Machine-learning estimates, not calculations

I4/mmm Mn2Au(103) on Fm-3m CrN(100)
functional: ML-r²SCAN+rVV10
remark: this method failed a lab check: work of separation
interfacial work of separation: 2 J/m^2

I41/a BaMoO4(112) on Pnma YCuS2(101)
functional: ML-r²SCAN+rVV10
interfacial work of separation: 0.6 J/m^2

Ag2F(10-10) (P-3m1) with a VB2(10-12) (P6/mmm) overlayer
functional: ML-r²SCAN+rVV10
interfacial work of separation: 3.3 J/m^2

LaSb(100) (Fm-3m) with a Co2AlSi2(0001) (P-3m1) overlayer
functional: ML-r²SCAN+rVV10
interfacial work of separation: 1.5 J/m^2

ZrO2(100) (Pca21) with an InAs(110) (F-43m) overlayer
functional: ML-r²SCAN+rVV10
interfacial work of separation: 0.5 J/m^2

TbHg(100) (Pm-3m) with a ZrSi(111) (Cmcm) overlayer
functional: ML-r²SCAN+rVV10
interfacial work of separation: 2.5 J/m^2

Yb(111) (Fm-3m) with a TiO(20-1) (C2/m) overlayer
functional: ML-r²SCAN+rVV10
interfacial work of separation: 1.4 J/m^2

Ru7B3(10-10) (P63mc) with a PtCoO2(0001) (R-3m) overlayer
functional: ML-r²SCAN+rVV10
interfacial work of separation: 5.4 J/m^2

TiSi(110) (Pnma) with a VB(010) (Cmcm) overlayer
functional: ML-r²SCAN+rVV10
interfacial work of separation: 4 J/m^2

Zr3Ge(100) (P42/n) with a Tm(10-10) (P63/mmc) overlayer
functional: ML-r²SCAN+rVV10
interfacial work of separation: 2.8 J/m^2

SrS2(112) (I4/mcm) with a RuAl(100) (Pm-3m) overlayer
functional: ML-r²SCAN+rVV10
remark: this method failed a lab check: work of separation
interfacial work of separation: 3.2 J/m^2

GaP(100) (F-43m) with a Ru(0001) (P63/mmc) overlayer
functional: ML-r²SCAN+rVV10
remark: this method failed a lab check: work of separation
interfacial work of separation: 3.5 J/m^2